Compound, Method, Remark, Work of separation [J/m²]
lanthanum gallate (120)–iridium(001) interface, ML-r2SCAN+rVV10, this method failed a lab check, 1.8
zinc metatitanate (10−14)–AgMg(110) interface, ML-r2SCAN+rVV10, this method failed a lab check, 1.4